Approximate values: calculated results with some random noise added.

Approximate DFT-r2SCAN | vacancy-assisted diffusion of substitutional W on Ni sites in nickel (Ni) | activation energy for diffusion (Ea) | about 2.6 eV
The value we adopt for the approximate DFT-r2SCAN activation energy for diffusion (Ea) of vacancy-assisted diffusion of substitutional Pt on Ru sites in ruthenium metal (Ru) is about 5.21 eV.
For the activation energy for diffusion (Ea) of vacancy-assisted diffusion of substitutional Ag on Nb sites in niobium metal (Nb), approximate DFT-r2SCAN yields 3.32 eV.
The table lists the approximate DFT-r2SCAN activation energy for diffusion (Ea) for vacancy-assisted diffusion of substitutional Pd on Al sites in aluminum (Al) as about 1.6 eV.
Checked the approximate DFT-r2SCAN activation energy for diffusion (Ea) for Ni migration by the vacancy mechanism in Rh (Fm-3m, fcc, on Rh's site, paired with a vacancy of Rh) and got about 3.26 eV.
For reference, the approximate DFT-r2SCAN activation energy for diffusion (Ea) for vacancy-assisted diffusion of substitutional Ti on Au sites in gold (Au) is about 1.4 eV.
For Ag migration by the vacancy mechanism in Ir (Fm-3m, fcc, on Ir's site, paired with a vacancy of Ir), the activation energy for diffusion (Ea) expected from approximate DFT-r2SCAN is 4.09 eV.
The entry for Ru migration by the vacancy mechanism in Nb (Im-3m, bcc, on Nb's site, paired with a vacancy of Nb) records the approximate DFT-r2SCAN activation energy for diffusion (Ea) as about 4.44 eV.
Turning to Zn migration by the vacancy mechanism in Ru (P63/mmc, hcp, on Ru's site, paired with a vacancy of Ru), the approximate DFT-r2SCAN activation energy for diffusion (Ea) amounts to 4.9 eV.
Approximate DFT-r2SCAN puts the activation energy for diffusion (Ea) for Al migration by the vacancy mechanism in Cu (Fm-3m, fcc, on Cu's site, paired with a vacancy of Cu) at about 2.0 eV.
Density functional theory with approximate DFT-r2SCAN puts the activation energy for diffusion (Ea) for vacancy-assisted diffusion of substitutional Ru on W sites in tungsten (W) at 4.5 eV.
For reference, the approximate DFT-r2SCAN activation energy for diffusion (Ea) for vacancy-assisted diffusion of substitutional Ge on Ru sites in ruthenium metal (Ru) is about 4.31 eV.
As for vacancy-assisted diffusion of substitutional Pd on Rh sites in rhodium metal (Rh), the activation energy for diffusion (Ea) with approximate DFT-r2SCAN comes out at 3.74 eV.
Result for vacancy-assisted diffusion of substitutional Ni on Pt sites in platinum (Pt), approximate DFT-r2SCAN level, activation energy for diffusion (Ea): 1.93 eV.
The approximate DFT-r2SCAN data give the activation energy for diffusion (Ea) for vacancy-assisted diffusion of substitutional Ni on Ru sites in ruthenium metal (Ru) as 4.97 eV.
Applied to vacancy-assisted diffusion of substitutional Ta on Ru sites in ruthenium metal (Ru), approximate DFT-r2SCAN gives the activation energy for diffusion (Ea) as about 5.00 eV.
